* GaSb–ZnSe0.375Te0.625 heterointerface, strained to ZnS (110): ML-HSE06 + SOC (remark: this method failed a lab check) conduction band offset of the second layer with respect to the first layer 0.35 eV
* amorphous As65Ge35 oxide: ML-r2SCAN+rVV10 (remark: a learned potential made the glass) formation energy per atom (E_form) -1.58 eV atom⁻¹
* orthorhombic SrBiVO5 in Pbca, No. 61: ML-r2SCAN+U K0 60 GPa
* In0.5Ga0.5P–Al0.625Ga0.375As0.6875Sb0.3125 heterointerface, strained to GaAs (001): ML-HSE06 + SOC (remark: this method failed a lab check) conduction band offset of the second layer with respect to the first layer 0.09 eV
* Fm-3m Ag(100) on F-43m BeSe(100): ML-r2SCAN+rVV10 (remark: this method failed a lab check) work per unit area to separate the interface into two free surfaces 0.89 J/m^2
* (11-20)-oriented hexagonal Ca3MnH7 surface in P63/mmc, No. 194, from the bulk band edges: ML-hybrid DFT (HSE06) ionization potential (IP) 3.75 eV
* orthorhombic EuZn2 in Imma, No. 74: ML-DFT (r2SCAN) predicted band-gap energy 0.00 eV
* Hf3Pb/SiO2 gate stack: ML-DFT (r2SCAN) (remark: a learned potential made the glass) unrelaxed W_sep 0.96 J/m^2
* Th3CN in P4/mbm: ML-r2SCAN+rVV10 formation energy per atom -0.84 eV atom⁻¹
* monoclinic C13Zn9BrOS in P21, No. 4: ML-hybrid DFT (HSE06) predicted band-gap energy 0.16 eV
* orthorhombic CdBeO2 in Pbca, No. 61, Br_O: ML-r2SCAN with HSE06 band edges (remark: further charges may be stable) transition level ε(+1/0) measured from the VBM 2.94 eV
* (01-11)-oriented trigonal Zr3Pt10Au2 surface in P3m1, No. 156: ML-DFT (r2SCAN) work function φ 4.86 eV
* Be5Te4Se in I-4, (120) surface: ML-BEEF-vdW, on RPBE's structures adsorption energy ΔE_O calculated with the BEEF-vdW functional 0.35 eV
* rhombohedral Mn4In in R-3m, No. 166: ML-DFT (r2SCAN) K0 74 GPa
* monolayer GaTe on NbN(100): ML-r2SCAN+rVV10 with HSE06 band edges (remark: this method failed a lab check) Schottky barrier to the conduction band 0.28 eV
* HfAlON glass (28.8 at.% Hf, 8.1 at.% Al, 49.9 at.% O and 13.3 at.% N): ML-r2SCAN+rVV10 (remark: a learned potential made the glass) Young's modulus of elasticity 161 GPa
* monoclinic Cs6CdHgSeI8 in C2/c, No. 15: an ML model of an optimally tuned hybrid with spin-orbit coupling predicted band-gap energy 4.28 eV
* cubic ordered In0.875Al0.125As in F-43m, No. 216, Ge_In: ML-hybrid DFT (HSE06) (remark: further charges may be stable) transition level ε(0/−1) measured from the VBM 1.10 eV
* Ca0.6Ti0.4O1.4/1L-MoS2 interface: ML-r2SCAN with hybrid band edges (remark: a learned potential made the glass; this method failed a lab check) electron injection barrier 3.02 eV
* GaAs0.1875Sb0.8125–In0.9375Al0.0625P heterointerface, strained to InP (001): ML-HSE06 + SOC (remark: this method failed a lab check) valence band offset of the first layer with respect to the second layer 1.14 eV
* Cu4GaTe5 in R3m: ML-r2SCAN+rVV10 Drude plasma frequency 3.32 eV
* zinc indium hafnium oxide glass (Zn0.44In0.31Hf0.25O1.405): ML-DFT (r2SCAN) (remark: a learned potential made the glass) dielectric constant κ (static) 16.3
* Te-Si-As glass (14 at.% Si and 10 at.% As, balance Te): ML-r2SCAN+D3 (remark: a learned potential made the glass) predicted Eg excluding tail states 1.06 eV
* triclinic CdInCl3 in P1, No. 1: ML-r2SCAN+rVV10 electron effective mass m* 0.86 m₀
* tetragonal NaYMnCoO5 in P4mm, No. 99: ML-r2SCAN+U electron effective mass m* 0.69 m₀
* tetragonal Sc2Au3Zn4Tl in P-4m2, No. 115: ML-DFT (r2SCAN) shear modulus 21.5 GPa
* ScAs(100)/trigonal La2O3(0001) interface: ML-r2SCAN+rVV10 with HSE06 band edges (remark: this method failed a lab check) Schottky barrier to the conduction band 1.97 eV
* MoSi2(001)/Ni3C(01-12) interface: ML-r2SCAN+rVV10 (remark: this method failed a lab check) work per unit area to separate the interface into two free surfaces 4.50 J/m^2
* orthorhombic Ni2NbSbO6 in Cmcm, No. 63: ML-hybrid DFT (HSE06) predicted band-gap energy 3.39 eV
* (102)-oriented tetragonal ZnIn2GeAs4 surface in I-4, No. 82: ML-r2SCAN+rVV10 γ_surf 0.77 J/m^2
* Pd3Sn(111)/SnO2(110) interface: ML-r2SCAN+rVV10 with HSE06 band edges (remark: this method failed a lab check) Schottky barrier to the conduction band -0.02 eV
* monoclinic Mg2VN3 in C2/c, No. 15, C_N, Δμ at the growth limit of lowest defect ΔHf: ML-r2SCAN with HSE06 band edges (remark: further charges may be stable) formation energy ΔEf with the Fermi level at the center of the bandgap 1.85 eV